Estimated by a model fitted to DFT

compound  space group  system  method  remark  result
silicon  -  nearest-neighbor pair of a Cr interstitial and a Cl atom at an interstitial site  ML-estimated HSE06  shallow levels aren't counted  transition level above valence band (+1/0) 0.99 eV
bixbyite In2O3  -  Ga on O's site next to Ge on In's site  ML-estimated HSE06  shallow levels aren't counted  thermodynamic +2/+1 level above the valence band 1.83 eV
beta-Ga2O3  -  Nb_Ga-Si_Ga pair  ML-predicted HSE06  shallow levels aren't counted  position of the +3/+2 level above the VBM 2.57 eV
diamond-cubic Ge  Fd-3m  As_Ge substitutional defect and one Sr atom in place of a host Ge atom on neighbouring sites  ML-estimated HSE06  shallow levels aren't counted  0/-1 ionization level above the VBM 0.28 eV
zircon, ZrSiO4  -  B_Zr-B_Zr pair  ML-estimated HSE06  shallow levels aren't counted  transition level for +1/0 relative to the VBM 0.86 eV
4H-SiC  -  complex of N at an interstitial site and substitutional Sc on the Si site at nearest-neighbour separation  ML-HSE06  shallow levels aren't counted  -1/-2 charge-state transition energy above the VBM 2.47 eV
wurtzite ZnO  -  lithium in place of one zinc atom paired with an antimony atom occupying a zinc site  ML-predicted HSE06  shallow levels aren't counted  +1/0 level relative to the VBM 2.14 eV
hafnon (HfSiO4)  -  Fe on the Hf sublattice and Mn occupying one Si site side by side  ML-estimated HSE06  shallow levels aren't counted  +3/+2 ionization level above the VBM 0.22 eV
h-BN  -  Re on B's site next to interstitial Fe  estimated HSE06  shallow levels aren't counted  (+2/+1) level measured from the valence band maximum 1.89 eV
wurtzite AlN  -  Fe in place of one Al atom paired with Ti at an Al site  ML-predicted HSE06  shallow levels aren't counted  thermodynamic 0/-1 level above the valence band 4.06 eV
crystalline InGaZnO4, with Ga and Zn ordered in rows  -  complex of Na at a site normally held by In and substitutional Li on the Zn site at nearest-neighbour separation  estimated HSE06  shallow levels aren't counted  thermodynamic -1/-2 level above the valence band 1.05 eV
2H-WS2  P63/mmc  nearest-neighbor pair of a Se atom occupying a S site and Mg at a W site  estimated HSE06  shallow levels aren't counted  -2/-3 ionization level above the VBM 1.05 eV
A-type La2O3  -  Cu_La-V_La complex  ML-HSE06  shallow levels aren't counted  -1/-3 ionization level above the VBM 1.68 eV
monoclinic ZrO2  -  nearest-neighbour configuration of the H_i defect and one Ba atom in place of a host Zr atom  ML-HSE06  shallow levels aren't counted  transition level above valence band (+2/+1) 0.52 eV
zinc-blende InP  -  nearest-neighbor pair of an extra, interstitial fluorine atom and substitutional silver on the indium sublattice  surrogate HSE06  shallow levels aren't counted  location of ε(+1/0) above the valence band edge 0.05 eV
romarchite (SnO)  -  pair made of Re incorporated on the Sn sublattice and a vanadium interstitial defect  ML-estimated HSE06  shallow levels aren't counted  trap level Et − Ev (+3/+2) 0.08 eV
2H-MoS2  P63/mmc  first-neighbour pair formed by Sn substituting for Mo and Si occupying one S site  ML-predicted HSE06  shallow levels aren't counted  -1/-2 thermodynamic level (from VBM) 0.83 eV
zinc-blende GaAs  -  Cu on Ga's site next to W on Ga's site  ML-HSE06  shallow levels aren't counted  ε(0/-1) referenced to the valence band edge 0.78 eV
monoclinic HfO2  P21/c  nearest-neighbour pair of the Be_Hf substitutional defect and a single Cr interstitial  ML-HSE06  shallow levels aren't counted  ε(-1/-2) above the valence band maximum 4.46 eV
α-quartz SiO2  -  substitutional P on the Si sublattice paired with interstitial Cr  estimated HSE06  shallow levels aren't counted  (+3/+2) level measured from the valence band maximum 1.36 eV
rhombohedral LaAlO3  R-3c  B_La-Zn_Al complex  estimated HSE06  shallow levels aren't counted  transition level above valence band (0/-1) 0.95 eV
α-Al2O3  R-3c  Sn_Al-H_i complex  estimated HSE06  shallow levels aren't counted  +2/0 ionization level above the VBM 4.45 eV
Hf0.5Zr0.5O2 in hafnia's polar orthorhombic form, with Hf and Zr in alternate (001) planes  -  complex of a single Ti atom replacing Hf and a single S atom replacing O at nearest-neighbour separation  ML-estimated HSE06  shallow levels aren't counted  ε(+2/0) above the valence band maximum 2.2 eV
wurtzite GaN  P63mc  Cu interstitial adjacent to a single Ca atom replacing Ga  ML-HSE06  shallow levels aren't counted  transition level above valence band (+1/0) 1.18 eV